Approximate values from a learned model for materials that may not exist

cubic C(111) deposited on CaMg2Bi2(0001) by ML-r2SCAN+rVV10 with HSE06 band edges -> conduction-band edge of the film above that of the substrate 3.2 eV